Output of a DFT surrogate for possibly hypothetical materials (not first-principles results):

Q: What does ML-r2SCAN+rVV10 give for amorphous W49Ge19Te32 (remark: a learned potential made the glass)?
A: The mean coordination number ⟨r⟩ is 7.5.

Q: What does ML-r2SCAN+rVV10 give for glassy Ge17Sb18Te43S22 (at.%) (remark: a learned potential made the glass)?
A: The mean coordination number ⟨r⟩ is 2.6.

Task: estimate the ML-r2SCAN meta-GGA result for glassy Co37Hf19P44 (at.%) (remark: a learned potential made the glass).
Answer: mean coordination number ⟨r⟩ 9.9

Task: estimate the ML-r2SCAN+rVV10 result for glassy Ge47Sb16Te37 (at.%) (remark: a learned potential made the glass).
Answer: mean coordination number ⟨r⟩ 3.1

Task: estimate the ML-r2SCAN+rVV10 result for amorphous In8Se58Te34 (remark: a learned potential made the glass).
Answer: mean coordination number ⟨r⟩ 2.4

Task: estimate the ML-r2SCAN meta-GGA result for glassy Ti56Ni16N28 (at.%) (remark: a learned potential made the glass).
Answer: mean coordination number ⟨r⟩ 10.6

Task: estimate the ML-r2SCAN+rVV10 result for glassy Ge12Sb64Se24 (at.%) (remark: a learned potential made the glass).
Answer: mean coordination number ⟨r⟩ 3.0

Task: estimate the ML-r2SCAN meta-GGA result for melt-quenched amorphous Sc64W15P21 (at.%) (remark: a learned potential made the glass).
Answer: mean coordination number ⟨r⟩ 11.5

Task: estimate the ML-r2SCAN+rVV10 result for glassy Zn18Sb35P47 (at.%) (remark: a learned potential made the glass).
Answer: mean coordination number ⟨r⟩ 3.8

Q: What does ML-r2SCAN+rVV10 give for glassy Ge24Sb28Te19S29 (at.%) (remark: a learned potential made the glass)?
A: The mean coordination number ⟨r⟩ is 2.8.

Task: estimate the ML-r2SCAN+rVV10 result for glassy Ba19Ge8Si51Se22 (at.%) (remark: a learned potential made the glass).
Answer: mean coordination number ⟨r⟩ 5.0

Q: What does ML-r2SCAN+rVV10 give for glassy Ga6In3Ge22Se69 (at.%) (remark: a learned potential made the glass)?
A: The mean coordination number ⟨r⟩ is 2.7.